These calculated values have been blurred a little, so none is exact.

The approximate DFT (r2SCAN) minimum energy found with respect to the nearest pair for charge 0 and defect–defect distance 4.94 Å for the N_O–F_O pair in tetragonal tin monoxide is about 0.2 eV.
System: the Be_Si–B_C pair in 4H-silicon carbide (P6₃mc, No. 186) (remark: B_C–Be_Si can rearrange into a lower defect); functional: approximate DFT (r2SCAN); minimum energy found with respect to the nearest pair for charge -3 and defect–defect distance 3.61 Å: about -1.0 eV.
For the minimum energy found with respect to the nearest pair for charge -1 and defect–defect distance 4.61 Å for the Zn_Ga–Al_Ga pair in monoclinic IGZO (P2/m, No. 10, modeled as an ordered alloy), the approximate DFT (r2SCAN) value is 0.16 eV.
We report the approximate DFT (r2SCAN) minimum energy found with respect to the nearest pair for charge -2 and defect–defect distance 4.91 Å for N on O's site next to N on O's site in HfSiO4 (I41/amd) as about -0.1 eV.
For the Mg_Zr–Ca_Zr pair in m-zirconia, the minimum energy found with respect to the nearest pair for charge -4 and defect–defect distance 4.56 Å at the approximate DFT (r2SCAN) level of theory is about -0.2 eV.
Using approximate DFT (r2SCAN), we find that the minimum energy found with respect to the nearest pair for charge 0 and defect–defect distance 4.16 Å for the N_O–Hf_Al pair in alpha-alumina is 0.78 eV.
Next is the As_N–Al_Ga pair in wurtzite gallium nitride (P6₃mc, No. 186), where approximate DFT (r2SCAN) puts the minimum energy found with respect to the nearest pair for charge 0 and defect–defect distance 4.54 Å at about -0.3 eV.
The approximate DFT (r2SCAN) prediction for the minimum energy found with respect to the nearest pair for charge +2 and defect–defect distance 3.23 Å of the O_N–C_Ga pair in wurtzite gallium nitride is 1.32 eV.
Note on the Zn_In–Si_In pair in zinc-blende indium phosphide: minimum energy found with respect to the nearest pair for charge 0 and defect–defect distance 5.91 Å with approximate DFT (r2SCAN) is about 0.03 eV.
As for the Sn_Si–S_Si pair in silicon-I, the minimum energy found with respect to the nearest pair for charge +2 and defect–defect distance 3.85 Å with approximate DFT (r2SCAN) comes out at about 0.54 eV.
The minimum energy found with respect to the nearest pair for charge -1 and defect–defect distance 4.57 Å obtained with approximate DFT (r2SCAN) for the Mg_Zr–F_O pair in m-zirconia is 0.80 eV.
The entry for the V_O–Si_Al pair in corundum (alumina) (remark: Si_Al–v_O can rearrange into a lower defect) records the approximate DFT (r2SCAN) minimum energy found with respect to the nearest pair for charge +3 and defect–defect distance 3.86 Å as -0.20 eV.
Estimated minimum energy found with respect to the nearest pair for charge -1 and defect–defect distance 3.85 Å for N on Si's site next to Pt on Si's site in diamond cubic Si (Fd-3m) (remark: N_Si–Pt_Si(-1) has rearranged away from the named sites) (approximate DFT (r2SCAN)): 1.30 eV.
We consider the O_As–C_As pair in zinc-blende aluminum arsenide (F4̄3m, No. 216), for which the approximate DFT (r2SCAN) minimum energy found with respect to the nearest pair for charge 0 and defect–defect distance 5.68 Å is 0.41 eV.
We report the approximate DFT (r2SCAN) minimum energy found with respect to the nearest pair for charge -2 and defect–defect distance 4.37 Å for the C_N–C_N pair in wurtzite aluminum nitride (P6₃mc, No. 186) as about -0.31 eV.
With exchange and correlation described by approximate DFT (r2SCAN), the minimum energy found with respect to the nearest pair for charge -1 and defect–defect distance 5.45 Å for the Zn_Si–N_Si pair in c-silicon is 1.5 eV.
